ML estimates for materials that may not exist (not calculations):

According to ML-HSE06, non-crystalline As<sub>36</sub>Ga<sub>9</sub>Te<sub>36</sub>Se<sub>19</sub> (remark: a learned potential made the glass) has a predicted bandgap energy with band tails omitted of 1.6 eV. At the ML-r2SCAN+D3 level, non-crystalline Ge<sub>25</sub>Te<sub>75</sub> (remark: a learned potential made the glass) shows a predicted bandgap energy with band tails omitted of 0.9 eV. According to ML-r²SCAN, non-crystalline 83.7SiO<sub>2</sub>–16.3Y<sub>2</sub>O<sub>3</sub> (mol%) (remark: a learned potential made the glass) has a predicted electronic gap counting tail states of 4.7 eV. At the ML-HSE06 level, amorphous Sb40Te51Se9 (remark: a learned potential made the glass) shows a predicted bandgap energy with band tails omitted of 1.3 eV. At the ML-HSE06 level, amorphous La54Si46 oxynitride with 5% N (remark: a learned potential made the glass) shows a predicted electronic gap counting tail states of 5.1 eV. According to ML-HSE06, non-crystalline 73.4SiO<sub>2</sub>–14.9MgO–6.4Ta<sub>2</sub>O<sub>5</sub>–5.3TiO<sub>2</sub> (mol%) (remark: a learned potential made the glass) has a predicted electronic gap counting tail states of 4.7 eV. According to ML-HSE06, non-crystalline Ge<sub>25</sub>Sb<sub>43</sub>Se<sub>19</sub>Te<sub>13</sub> (remark: a learned potential made the glass) has a predicted bandgap energy with band tails omitted of 1.3 eV. At the ML-HSE06 level, amorphous As37Ge6Te25Se32 (remark: a learned potential made the glass) shows a predicted bandgap energy with band tails omitted of 1.8 eV. According to ML-HSE06, non-crystalline Sb<sub>23</sub>Ga<sub>12</sub>As<sub>7</sub>Se<sub>58</sub> (remark: a learned potential made the glass) has a predicted bandgap energy with band tails omitted of 2.0 eV. According to ML-HSE06, non-crystalline Si<sub>0.82</sub>Ta<sub>0.16</sub>Mg<sub>0.02</sub>O<sub>1.052</sub>N<sub>0.672</sub> (remark: a learned potential made the glass) has a predicted electronic gap counting tail states of 3.3 eV. At the ML-HSE06 level, non-crystalline Si<sub>0.75</sub>Ta<sub>0.25</sub>O<sub>1.153</sub>N<sub>0.648</sub> (remark: a learned potential made the glass) shows a predicted electronic gap counting tail states of 3.3 eV. At the ML-HSE06 level, a-SiLaOxNy (Si:La = 97:3, O:N = 80:20) (remark: a learned potential made the glass) shows a predicted electronic gap counting tail states of 4.7 eV. At the ML-r²SCAN level, amorphous La39Si36Al25 oxide (remark: a learned potential made the glass) shows a predicted electronic gap counting tail states of 4.4 eV. According to ML-HSE06, amorphous Si72Sc28 oxynitride with 35% N (remark: a learned potential made the glass) has a predicted electronic gap counting tail states of 4.2 eV. At the ML-HSE06 level, non-crystalline Ge<sub>16</sub>Ga<sub>13</sub>S<sub>71</sub> (remark: a learned potential made the glass) shows a predicted bandgap energy with band tails omitted of 2.7 eV. According to ML-r2SCAN+D3, amorphous Si11Ge8Te81 (remark: a learned potential made the glass) has a predicted bandgap energy with band tails omitted of 1.0 eV. At the ML-HSE06 level, amorphous Si45Ta32Sc17Ti6 oxynitride with 31% N (remark: a learned potential made the glass) shows a predicted electronic gap counting tail states of 3.5 eV. At the ML-HSE06 level, non-crystalline Ge<sub>58</sub>Si<sub>6</sub>Ga<sub>4</sub>Te<sub>23</sub>S<sub>9</sub> (remark: a learned potential made the glass) shows a predicted bandgap energy with band tails omitted of 1.5 eV. At the ML-r²SCAN level, non-crystalline 45.5SiO<sub>2</sub>–40.9SrO–13.6Ta<sub>2</sub>O<sub>5</sub> (mol%) (remark: a learned potential made the glass) shows a predicted electronic gap counting tail states of 4.1 eV. At the ML-r2SCAN+D3 level, non-crystalline Ge<sub>29</sub>Se<sub>58</sub>S<sub>13</sub> (remark: a learned potential made the glass) shows a predicted bandgap energy with band tails omitted of 1.8 eV. According to ML-HSE06, non-crystalline Te<sub>30</sub>Si<sub>14</sub>S<sub>56</sub> (remark: a learned potential made the glass) has a predicted bandgap energy with band tails omitted of 2.0 eV. At the ML-r²SCAN level, non-crystalline Sr<sub>0.5</sub>Si<sub>0.5</sub>O<sub>0.947</sub>N<sub>0.368</sub> (remark: a learned potential made the glass) shows a predicted electronic gap counting tail states of 3.0 eV. At the ML-HSE06 level, non-crystalline Si<sub>0.62</sub>Y<sub>0.28</sub>La<sub>0.1</sub>O<sub>0.982</sub>N<sub>0.552</sub> (remark: a learned potential made the glass) shows a predicted electronic gap counting tail states of 4.4 eV. According to ML-HSE06, amorphous As42Ga12Se29Te17 (remark: a learned potential made the glass) has a predicted bandgap energy with band tails omitted of 1.7 eV. At the ML-r2SCAN+D3 level, non-crystalline As<sub>70</sub>S<sub>24</sub>Se<sub>6</sub> (remark: a learned potential made the glass) shows a predicted bandgap energy with band tails omitted of 1.5 eV. At the ML-HSE06 level, non-crystalline 34.2Al<sub>2</sub>O<sub>3</sub>–52.3SrO–13.4SiO<sub>2</sub> (mol%) (remark: a learned potential made the glass) shows a predicted electronic gap counting tail states of 4.9 eV. At the ML-HSE06 level, non-crystalline As<sub>29</sub>Si<sub>12</sub>Se<sub>40</sub>Te<sub>19</sub> (remark: a learned potential made the glass) shows a predicted bandgap energy with band tails omitted of 2.0 eV. According to ML-HSE06, amorphous As63S37 (remark: a learned potential made the glass) has a predicted bandgap energy with band tails omitted of 2.1 eV. According to ML-r²SCAN, non-crystalline 77.3GeO<sub>2</sub>–10.5Ta<sub>2</sub>O<sub>5</sub>–12.2TiO<sub>2</sub> (mol%) (remark: a learned potential made the glass) has a predicted electronic gap counting tail states of 3.7 eV. According to ML-HSE06, non-crystalline Ge<sub>23</sub>Sb<sub>23</sub>Te<sub>54</sub> (remark: a learned potential made the glass) has a predicted bandgap energy with band tails omitted of 1.2 eV. At the ML-HSE06 level, non-crystalline 93SiO<sub>2</sub>–7Y<sub>2</sub>O<sub>3</sub> (mol%) (remark: a learned potential made the glass) shows a predicted electronic gap counting tail states of 6.1 eV. At the ML-HSE06 level, non-crystalline Ga<sub>24</sub>Te<sub>64</sub>Se<sub>12</sub> (remark: a learned potential made the glass) shows a predicted bandgap energy with band tails omitted of 1.4 eV.